Formula & Theory & Contact potential [eV] \\
\hline
Fm3̄m TiN(100) on P6/mmm ThIr₅(0001), coincidence cell 3 & ML-r²SCAN+rVV10 & -2.67 \\
I4̄2m V₃S(110) on Pm3̄m ScRh₃(100) & ML-r²SCAN+rVV10 & -1.24 \\
P3̄m1 Ta₂C(0001) on Pnma Ru₂Si(100) & ML-r²SCAN+rVV10 & 0.57 \\
P6₃/mmc CuS(0001) on Fm3̄m TiC(100) & ML-r²SCAN+rVV10 & -0.91 \\
Pm3̄m FeNi₃(111) on Im3̄m W(110) & ML-r²SCAN+rVV10 & 0.09 \\
P4/mbm YB4(100) on Fd-3m MgCu2(111) & ML-r²SCAN+rVV10 & -0.69 \\
P2₁/m HfTe₃(001) on I4/mcm Fe₂B(001) & ML-r²SCAN+rVV10 & -0.35 \\
Pm3̄m Ti₃AlC(100) on R3̄c Ni₃C(101̄4) & ML-r²SCAN+rVV10 & -0.15 \\
Cmcm ZrSi(010) on I4̄ Ni₃P(110) & ML-r²SCAN+rVV10 & -0.36 \\
P6̄m2 WN(0001) on Pm3̄m LuPd(110) & ML-r²SCAN+rVV10 & 1.99 \\
P6₃/mmc TiSe(101̄0) on Imma BaAg₂(011) & ML-r²SCAN+rVV10 & 1.77 \\
Fm3̄m Au(111) on Fm3̄m Cu(111), coincidence cell 3 & ML-r²SCAN+rVV10 & 0.30 \\
Pm-3n Mo3Ga(100) on P6/mmm YbSi2(11-21), fit 2 & ML-r²SCAN+rVV10 & -0.05 \\
Pm3̄m AuZn(110) on Ccce AuSn₄(010) & ML-r²SCAN+rVV10 & 0.60 \\
Fm3̄m Pt(111) on P4/mmm MnPt(110) & ML-r²SCAN+rVV10 & 1.31 \\
I4₁/amd Sn(100) on Im3̄m Ta(100) & ML-r²SCAN+rVV10 & 0.12 \\
Fm3̄m NiSi₂(111) on Cmcm CrB(111) & ML-r²SCAN+rVV10 & -0.53 \\
I4/mmm TiGa₃(101) on P6₃/mmc Zr(101̄1) & ML-r²SCAN+rVV10 & 0.67 \\
Pmmn Cu₃Sn(100) on Pnma NiSi(011) & ML-r²SCAN+rVV10 & -0.09 \\
I4/mcm Fe2B(001) on P-3m1 ZrTe2(0001) & ML-r²SCAN+rVV10 & 0.24 \\
P4₂/mnm CoGa₃(100) on I4/mmm WSi₂(110) & ML-r²SCAN+rVV10 & 0.20 \\
P6/mmm ScB₂(101̄1) on Fm3̄m PaN(111) & ML-r²SCAN+rVV10 & 0.45 \\
Pmn21 TaIrTe4(001) on Pm-3m NbIr3(100) & ML-r²SCAN+rVV10 & -0.52 \\
Fm3̄m Al(111) on Fddd TiSi₂(001) & ML-r²SCAN+rVV10 & 0.54 \\